Properties predicted by machine learning for materials that may not exist (not simulated directly)

[ML-r²SCAN+rVV10 with HSE06 band edges] interface between Cd(0001) and Sr-terminated orthorhombic perovskite-structured SrHfO₃(101): barrier height Φ_Bn = 2.71 eV
[ML-r²SCAN+rVV10 with HSE06 band edges] V(110) on In2O3(11−20) (corundum structure): barrier height Φ_Bn = -0.72 eV
[ML-r²SCAN+rVV10 with HSE06 band edges] Ni(001) on BaF2(111) (fluorite structure): barrier height Φ_Bn = 3.23 eV
[ML-r²SCAN+rVV10 with HSE06 band edges] Ta(110) on YAlO3(010) (orthorhombic perovskite structure): barrier height Φ_Bn = 3.38 eV
[ML-r²SCAN+rVV10 with HSE06 band edges] interface between Os(0001) and rock salt-structured MgO(001): barrier height Φ_Bn = 4.27 eV
[ML-r²SCAN+rVV10 with HSE06 band edges] Pb(001) on Li2O(111) (antifluorite structure): barrier height Φ_Bn = 5.10 eV
[ML-r²SCAN+rVV10 with HSE06 band edges] interface between Ag(001) and rutile-structured SnO₂(101): barrier height Φ_Bn = -0.12 eV
[ML-r²SCAN+rVV10 with HSE06 band edges] interface between Nb(110) and rock salt-structured NaF(001): barrier height Φ_Bn = 2.41 eV
[ML-r²SCAN+rVV10 with HSE06 band edges] NiAl(110) on LaGaO3(120) (orthorhombic perovskite structure): barrier height Φ_Bn = 2.13 eV
[ML-r²SCAN+rVV10 with HSE06 band edges] interface between Na(110) and lithium niobate-structured LiTaO₃(112̄0): barrier height Φ_Bn = 0.43 eV
[ML-r²SCAN+rVV10 with HSE06 band edges] interface between Sb(0001) and fluorite-structured PbF₂(111): barrier height Φ_Bn = 2.49 eV
[ML-r²SCAN+rVV10 with HSE06 band edges] interface between Os(0001) and Mg-terminated cubic perovskite-structured KMgF₃(001): barrier height Φ_Bn = 5.12 eV